1. CrW7(P2O7)8 in P-1, #2: ML-r2SCAN+U electron effective mass m* 10.1 m₀
2. RbTlGeO3 in C2/m, #12: ML-r2SCAN+rVV10 electron effective mass m* 0.79 m₀
3. potassium hexafluoroprotactinate(V) in Cmme, #67: ML-r2SCAN+rVV10 electron effective mass m* 38 m₀
4. AgBeP3O9 in P2_12_12_1, #19: ML-r2SCAN electron effective mass m* 0.59 m₀
5. SrCuSnAs3S3 in Ibam, #72: ML-r2SCAN+rVV10 electron effective mass m* 0.49 m₀
6. Ge2TeSe in Pmc2_1, #26: ML-r2SCAN+rVV10 electron effective mass m* 0.220 m₀
7. La3Au3As4 in I-43d, #220: ML-r2SCAN electron effective mass m* 0.274 m₀
8. BaGe2Se3 in P-1: ML-r2SCAN+rVV10 electron effective mass m* 0.50 m₀
9. Ca7TaSi2N9 in P2_1/m, #11: ML-r2SCAN electron effective mass m* 0.74 m₀
10. Sr2AlAsO6 in Cmc21: ML-r2SCAN electron effective mass m* 0.48 m₀
11. Tl2Mn2TeO6 in C2/m, #12: ML-r2SCAN+U electron effective mass m* 0.67 m₀
12. cesium cadmium chloride in Pnma, #62: ML-r2SCAN+rVV10 electron effective mass m* 0.46 m₀
13. ZnPdPt2O6 in Cmmm, #65: ML-r2SCAN electron effective mass m* 2.35 m₀
14. Sr3P2F in P-6m2, #187: ML-r2SCAN electron effective mass m* 0.68 m₀
15. Sr2Co(OH)6 in P21/c: ML-r2SCAN+U electron effective mass m* 13.8 m₀
16. Sr2ZrTeSO2 in I4/mmm, #139: ML-r2SCAN+rVV10 electron effective mass m* 0.50 m₀